A fitted model's guesses

Crystal	Space group	Method	Remark	Predicted logarithmic volume derivative of the minimum direct bandgap [eV]
Y3Nb2PO9	Cm	ML-r2SCAN+U	-	-0.26
Sr3B2S6	R-3c	ML-r2SCAN+rVV10	-	1.37
KSe3O6F	R-3	ML-r2SCAN	-	0.48
FeMo2O4	C2/c	ML-r2SCAN	-	1.31
Sr6ScGa(BO3)6	R-3	ML-r2SCAN	-	-3.52
Zn2InNbN4	Pmn21	ML-r2SCAN	-	-3.48
Sr2CoSbO6	P21/c	ML-r2SCAN+U	-	-0.96
Nb2Fe2AlSb	I-42d	ML-r2SCAN	-	0.12
Li2CrSi4O10	P-1	ML-r2SCAN+U+rVV10	-	2.38
Ge3(AsO4)F3	R3	ML-r2SCAN	-	1.31
Na2NdYSe4	P3m1	ML-r2SCAN+rVV10	4f levels left out	1.50
SrBeScBO5	Cm	ML-r2SCAN	-	-1.66
Mg4SnGe	P4/mmm	ML-r2SCAN	-	0.33
CaVTaO4	C2/c	ML-r2SCAN+U	-	0.63
CaMn(PO4)2	C2/m	ML-r2SCAN+U	-	-3.37
YCuSe2	C2/m	ML-r2SCAN	-	1.72
Co2(AsO4)Br	P21/m	ML-r2SCAN+U	-	1.45
LiNiGeO4	Imma	ML-r2SCAN+U	-	-0.23
Zn3Fe4GePb2O15	P-3	ML-r2SCAN+U	-	-2.40
K2FeCl3F2	P-1	ML-r2SCAN+rVV10	-	0.67
Nb2O5	C2/m	ML-r2SCAN+rVV10	-	0.50
S2Bi2Ge4O13	P21/m	ML-r2SCAN+U	-	-0.74